The following values are all machine-learning estimates of the named functional's results, rather than calculations or measurements. Some random noise has been added.

Here the impurity-modified work of separation for a film of Ir(111) on TiN(110) with C at 2.4 atoms per nm² at the interface (remark: not checked against measurements) is given by ML-predicted DFT-r2SCAN as about 2.9 J/m².
For a system consisting of the Ni(111)-on-BaF2(111) interface carrying 7.6 atoms/nm² of Mn (remark: not checked against measurements), the ML-predicted DFT-r2SCAN work of separation after relaxation is 1.0 J/m².
The ML-predicted r²SCAN+rVV10 data give the relaxed interfacial work of separation for a film of Ru(0001) on C54-structured TiSi2(010) with 13.5 N atoms per square nanometre at the interface (remark: this method has passed no lab check, and failed one on pairs that react) as about 1.66 J/m².
The ML-predicted r²SCAN+rVV10 number for the work of adhesion (energy per area to part the interface into relaxed surfaces, leaving the impurity where the energy is lower) of the Ag(111)/baddeleyite-structured HfO2(111) interface with 12.3 atoms/nm² of C (remark: this method failed a lab check: a work of adhesion's change between two substrates) is 0.3 J/m².
In the case of a layer of Mo(110) on a substrate of Pd2Si(10-11) with 1.3e15 atoms/cm² of F sandwiched between them (remark: this method has passed no lab check, and failed one on pairs that react), the relaxed work of adhesion from ML-predicted r²SCAN+rVV10 is about 0.76 J/m².
ML-predicted r²SCAN+rVV10 puts the film-substrate work of separation (including relaxation, with the impurity remaining on the surface where it is more stable) for the Co(0001)/α-cristobalite-structured SiO2(101) boundary decorated with 2.4 atoms/nm² of H (remark: this method failed a lab check: a work of adhesion's change between two substrates) at 0.3 J/m².
Turning to the Pt(001)-on-LiTaO3(10-10) interface carrying O at an areal density of 7.1 nm^-2 (remark: not checked against measurements), the ML-predicted DFT-r2SCAN relaxed work of adhesion amounts to 0.6 J/m².
Property: relaxed work of separation; system: W(110) deposited over an amount of Cl equivalent to 0.91 ML on polar orthorhombic hafnia-structured ZrO2(110) (remark: not checked against measurements); ML-predicted DFT-r2SCAN value: 0.6 J/m².
Here the relaxed adhesion energy (work per area to split the interface, minimized over which surface keeps the impurity) for NiAl(110) on ThO2(111) with an amount of O equivalent to 1/3 ML trapped beneath the film (remark: this method failed a lab check: a work of adhesion's change between two substrates) is given by ML-predicted r²SCAN+rVV10 as about 1.0 J/m².
The predicted relaxed interfacial work of separation for TiAl(101) on CaF2(111) with Ti at 4.9 atoms per nm² between them (remark: this method failed a lab check: a work of adhesion's change between two substrates), using ML-predicted r²SCAN+rVV10, is 0.8 J/m².
Note on the Be(0001)-on-B-terminated NbB2(0001) interface carrying B at a dose of 1.0e15 cm^-2 (remark: not checked against measurements): relaxed work of adhesion with ML-predicted DFT-r2SCAN is 2.0 J/m².
For an overlayer of Al3Sc(111) on HfC(001) with 14.0 atoms/nm² of S at the buried interface (remark: not checked against measurements), the work of separation (relaxed separated slabs minus the joined interface, per unit area, with the impurity on its preferred side) expected from ML-predicted DFT-r2SCAN is 1.9 J/m².
With exchange and correlation described by ML-predicted DFT-r2SCAN, the relaxed adhesion energy (work per area to split the interface, minimized over which surface keeps the impurity) for an overlayer of Pt(001) on tetragonal zirconia-structured HfO2(101) with Si at a coverage of 0.40 ML at the buried interface (remark: not checked against measurements) is about 1.14 J/m².
Evaluating the separation energy per unit area (after relaxation, impurity kept on the side that minimizes the energy) for a film of Sn(100) on V-terminated V2AlC(0001) with 6.1 atoms of O per square nanometre at the interface (remark: this method has passed no lab check, and failed one on pairs that react) with ML-predicted r²SCAN+rVV10 gives about 1.1 J/m².
